ML estimates for materials that may not exist (not first-principles results).

Formula	Theory	Remark	Hole barrier from the film into the substrate [eV]
Fddd RuAl2(001) on I41/a BaMoO4(001)	ML-r2SCAN+rVV10 with HSE06 band edges	-	4.86
R-3m Sb2Te3(0001) on Cmcm BaZnOS(010)	ML-r2SCAN+rVV10 with HSE06 band edges	-	1.45
F-43m AlSb(100) on P3121 BaZnO2(10-12), fit 2	ML-r2SCAN+rVV10 with HSE06 band edges	-	2.66
BeO(10-10) covered by hexagonal CdS(10-10)	ML-r2SCAN+rVV10 with HSE06 band edges	-	2.30
Bi2MoO6(100) covered by LiTaO3(11-20), lattice match 2	ML-r2SCAN+rVV10 with HSE06 band edges	-	-0.74
MgSiN2(010) covered by RbPrSe2(10-14)	ML-r2SCAN+rVV10 with HSE06 band edges	4f levels left out	1.04
Pnma Rb2ZnCl4(001) on Fd-3m Ge(100)	ML-r2SCAN+rVV10 with HSE06 band edges	-	-4.18
Pm-3m CsPbBr3(100) on Fm-3m BaSe(100)	ML-r2SCAN+rVV10 with HSE06 band edges	-	0.67
YF3(010) covered by CaF2(110)	ML-r2SCAN+rVV10 with HSE06 band edges	-	0.45
CuBS2(110) covered by CaCN2(01-12)	ML-r2SCAN+rVV10 with HSE06 band edges	-	-1.08
AlInN2(010) [wurtzite (10-10)] covered by CaHBr(001)	ML-r2SCAN+rVV10 with HSE06 band edges	-	-1.77
Cm AlGa3N4(010) [wurtzite (11-20)] on Cmce BaSiN2(010)	ML-r2SCAN+rVV10 with HSE06 band edges	-	-1.90
P42/nmc HfO2(100) on Pmc21 ScAlN2(010) [wurtzite (10-10)], fit 2	ML-r2SCAN+rVV10 with HSE06 band edges	-	-1.87
R-3m KNdTe2(0001) on P4/nmm NdSF(001)	ML-r2SCAN+rVV10 with HSE06 band edges	4f levels left out	2.66
tetragonal HfO2(100) covered by Ba2BiSbO6(11-20)	ML-r2SCAN+rVV10 with HSE06 band edges	-	1.68
P-3m1 SnS2(0001) on R-3m Bi2Te3(0001)	ML-r2SCAN+rVV10 with HSE06 band edges	-	-1.80
triclinic HfZrO4(001) [baddeleyite (001)] covered by MgGeN2(010), lattice match 2	ML-r2SCAN+rVV10 with HSE06 band edges	-	1.00
AlN(10-10) covered by SrSb2O6(10-12)	ML-r2SCAN+rVV10 with HSE06 band edges	-	-1.79
CuGaS2(110) covered by BaTiF6(01-12)	ML-r2SCAN+rVV10 with HSE06 band edges	-	-5.21
orthorhombic BaTiO3(100) covered by hexagonal GaN(0001)B	ML-r2SCAN+rVV10 with HSE06 band edges	-	0.74
monoclinic Ga2O3(100) covered by ZnAl2O4(100)	ML-r2SCAN+rVV10 with HSE06 band edges	-	-1.00
cubic GeSe(110) covered by KLuS2(10-14)	ML-r2SCAN+rVV10 with HSE06 band edges	-	-1.55
cubic C(100) covered by Ca2Si(100)	ML-r2SCAN+rVV10 with HSE06 band edges	-	1.04
Ba2ZnO3(001) covered by BaCO3(001)	ML-r2SCAN+rVV10 with HSE06 band edges	-	-1.20